Estimates, from a fitted model

Columns: ML-estimated heat of formation [eV/atom]; ML-estimated average volume per atom [Å³]
Zr2Li6Se7: -1.48, 20.7
BrO: -0.07, 22.1
Mg12PtAu4: -0.45, 19.57
Nb6Li4O17: -2.80, 11.43
ZnLi2H4: -0.28, 9.50
NaSi3: -0.02, 21.3
Si0.84Pb0.16: 0.11, 22.1
BiN3: 0.71, 15.21
Pb2GaCl2F5: -2.24, 17.44
Ge3Te4: -0.12, 28.3
WNi3: -0.08, 11.87
Sn5Pr2O13: -2.46, 13.05
RbGdF4: -3.96, 16.68
Sb7P3O18: -1.88, 14.88
Pnma Cr2NiO2: -1.44, 10.72
Zn4Sr2Ge3N8: -0.49, 13.18
P6_3/mmc In2Lu: -0.48, 24.1
PtCo11Sr: -0.06, 13.22
SnI: -0.37, 37.0
AgP3Rb6Se10: -0.86, 32.1
Ag3As: 0.03, 17.70
NbBiS4: -0.69, 22.6
K6Ge3PtO11: -1.87, 16.53
PdNa: -0.16, 18.25
ZnSiRhO4F: -2.14, 10.91
NiRbO: -1.09, 21.4
SiBe2: -0.08, 11.67
Li2K2TeS: -1.35, 25.7
Cs2Se: -1.32, 44.1
SiSO5: -2.08, 11.24
Pt5Pd2: -0.01, 14.95
KBiCl4: -1.45, 29.6